According to ML-r²SCAN, Ca at infinite dilution in Cr (Pm-3n, No. 223) has a heat of solution ΔH_sol from the pure element of 4.52 eV.
At the ML-r²SCAN level, Ti8Ga2Al2N5 (P-4m2) shows a formation enthalpy of -1.36 eV/atom.
At the ML-r2SCAN+rVV10 level, the (0001) surface of N2P2S3 (R-3m) shows an E_surf of 0.16 J/m².
At the ML model of a learned potential level, amorphous Sc66As27Ta7 oxide shows a mass density of 4.25 g/cc.
According to ML-HSE, the MgAu₂O₄ (0 2 1) surface (C222₁, No. 20) (from the bulk band edges) has a valence band maximum below the vacuum level of 7.72 eV.
At the ML-r2SCAN+rVV10 with HSE06 band edges level, the PdBi₂–1L SnSe interface (remark: this method failed a lab check) shows a Schottky barrier Φn of 0.60 eV.
According to ML-r²SCAN, a SrVO₃ contact on AlGaN₂(0001) has an areal energy density of the interface of -0.70 J/m².
According to ML-r²SCAN, Zn₄NiAl (C2/c, No. 15) has a plasma frequency of 5.36 eV.
At the ML-r2SCAN with HSE06 band edges level, a MgAg contact on ZnS(001) (remark: this method failed a lab check) shows a Schottky barrier Φn of 1.01 eV.
According to ML-r²SCAN, Mg2PtSn (F-43m) has a plasma frequency of 4.98 eV.
According to ML-r2SCAN+rVV10, LaCoB (P4/nmm, No. 129) has a shear elastic modulus of 38.3 GPa.
At the ML-HSE06 with spin–orbit coupling level, GaAs0.375Sb0.625/GaSb on In0.5625Al0.4375Sb(001) (remark: this method failed a lab check) shows a valence band lineup (GaAs₀.₃₇₅Sb₀.₆₂₅ measured from GaSb) of 0.00 eV.
According to ML-r²SCAN, the (010) surface of PtRuO4 (Cmmm) has an E_ads(S) from r2SCAN of -0.11 eV.
According to ML-r2SCAN+rVV10, the W(111)–1L TiS₃ interface has an unrelaxed work of separation W_sep of 5.54 J/m².
According to ML-HSE, V_Ga in BeGa₂Te₂ (I4₁/amd, No. 141) (remark: further charges may be stable) has a (0/-) charge transition level above the VBM of 0.02 eV.
According to ML-r2SCAN+rVV10, the YVO₄(110)–Rh(001) interface (remark: this method failed a lab check) has an ideal work of separation of 1.26 J/m².